Compound & Space group & Case & Method & Remark & Result \\
\hline
Pd$_7$IrS$_8$ & P$\bar{4}$ & (101) face & an ML model of the study of adsorption in HSE06+D4 (starting from r2SCAN's structures) & - & adsorption energy of CO by HSE06+D4 -1.91 eV \\
Y$_2$NbVO$_8$ & I$\bar{4}$ & Se substituting for O ($\mathrm{Se_{O}}$) & ML-DFT-HSE06 & further charges may be stable & transition level above valence band (+1/0) 1.93 eV \\
V$_3$Mo$_3$ClO$_{15}$F$_2$ & P$\bar{1}$ & - & ML-r2SCAN+rVV10 & without LO-TO splitting & highest zone-center phonon 1061 cm-1 \\
C$_{15}$H$_{15}$FN$_2$O$_3$ & P$\bar{1}$ & - & ML-r2SCAN+rVV10 & - & estimated band gap 2.88 eV \\
Cs$_2$Nd$_2$(SO$_3$)(CrO$_3$)Br$_4$ & P1 & - & ML-DFT-HSE06 & 4f levels left out & estimated band gap 3.42 eV \\
ordered Mg$_{0.8}$Zn$_{1.2}$TiIrN$_4$ & P$\bar{1}$ & - & ML-DFT-PBEsol & - & bulk modulus 210 GPa \\
LaPO$_4$(010)/Pd(111) interface & - & - & ML-r2SCAN+rVV10 with HSE06 band edges & - & electron barrier 4.29 eV \\
Nd$_2$LuPt$_2$ & R$\bar{3}$ & (10$\bar{1}$1) face & ML-DFT-r2SCAN & - & work function 3.00 eV \\
Bi$_2$O$_2$BrF & P4/nmm & - & ML-DFT-r2SCAN & - & electronic permittivity by r2SCAN 5.49 \\
K$_3$YSb$_2$O$_6$ & P$\bar{3}$m1 & - & ML-DFT-r2SCAN & - & electron effective mass 0.86 m_e \\
Mg-terminated KMgF$_3$(001)/TiAl(101) interface & - & - & ML-r2SCAN+rVV10 & this method failed a lab check & work of separation 0.58 J/m² \\
magnesium silicon aluminum oxide glass (Mg$_{0.58}$Si$_{0.22}$Al$_{0.2}$O$_{1.32}$) & - & - & ML-r2SCAN+rVV10 & a learned potential made the glass & density 2.92 g/cm³ \\
Se-Ge-As glass (34 at.% Ge and 9 at.% As, balance Se) & - & - & ML-r2SCAN+D3 & a learned potential made the glass & estimated gap without tail states 1.57 eV \\
HfC(001)/Na(110) interface & - & - & ML-r2SCAN+rVV10 & this method failed a lab check & work of separation 0.93 J/m² \\
PdGeS$_3$ & C2/m & N substituting for Ge (NGe) & ML-r2SCAN+rVV10 with HSE06 band edges & further charges may be stable & transition level above valence band (0/-1) 1.39 eV \\
cubic Ir(100)/rhombohedral CuFeO$_2$(01$\bar{1}$2) contact & - & - & ML-r2SCAN+rVV10 with HSE06 band edges & this method failed a lab check & electron barrier 0.90 eV \\
K$_{13}$H$_{11}$CuNS$_4$ & Cc & - & ML-r2SCAN+rVV10 & - & hole mass 23.5 m_e \\
ScBi$_3$O$_6$ & P2$_1$/m & - & ML-DFT-HSE06 & - & estimated band gap 2.79 eV \\
TiZn$_5$Cu$_3$Hg$_3$ & R$\bar{3}$m & - & ML-DFT-r2SCAN & - & plasma frequency 4.24 eV \\
Cd2Be2TeSe3 & C2 & - & ML-HSEsol & without LO-TO splitting & highest zone-center phonon 495 cm-1 \\
Al0.875Ga0.125As0.625P0.375/Al0.5Ga0.5Sb on GaAs(001) & - & - & ML-HSE06 with spin–orbit coupling & this method failed a lab check & electron barrier from the first layer into the second 0.05 eV \\
AsTeSe$_2$ & P1 & - & ML-DFT-r2SCAN & - & formation energy -0.05 eV/atom \\
HgAs$_2$O$_6$ & P$\bar{3}$1m & - & ML-DFT-r2SCAN & - & static dielectric constant 12.6 \\
MgZrAs$_2$Se$_6$ & Pmc2$_1$ & - & ML-DFT-r2SCAN & - & static dielectric constant 25.3 \\
Pb$_2$Cd(ScO$_3$)$_2$ & C2/m & (11$\bar{2}$) face, from the bulk band edges & ML-DFT-HSE06 & - & ionization potential 5.33 eV \\
fcc Cu & - & dilute La dopant & ML-DFT-r2SCAN & - & heat of solution from its element 2.32 eV \\
SrPt2Ge2 & P-3m1 & (10-13) surface & ML-DFT-r2SCAN & - & surface energy 0.77 J/m2 \\
junction between Ba$_{0.5}$Ca$_{0.5}$Zr$_{0.75}$Ge$_{0.25}$O$_3$ and SrSnO$_3$, strained to LaInO$_3$ (001) & - & - & an ML model of a dielectric-dependent hybrid with spin–orbit coupling & this method failed a lab check & hole barrier from the first layer into the second 0.18 eV \\
Cs2NaYF6 & Fm-3m & - & ML-G0W0 with spin-orbit coupling & - & estimated band gap 11.22 eV \\
CaEu(CN2)Cl2 & P1 & - & ML-DFT-HSE06 & - & estimated band gap 3.21 eV \\
Sr8Ga2As2Se7 & P-3m1 & neutral Se vacancy, Se-rich & ML-r2SCAN+rVV10 & - & formation energy 5.03 eV \\
Ca5Zr3Si4 & I4/mmm & (101) surface & ML-DFT-r2SCAN & - & work function 2.93 eV \\